ML estimates for known or invented materials (not simulated directly)

Compound & Space group & Case & Method & Result \\
\hline
NH₄ScGeO₄ & Cc, no. 9 & - & ML-r²SCAN, averaged at 300 K, over all directions & average hole effective mass 6.0 mₑ \\
HfTiO₄ & Pm, no. 6 & (001) surface & ML-r²SCAN & valence band maximum below the vacuum level 7.87 eV \\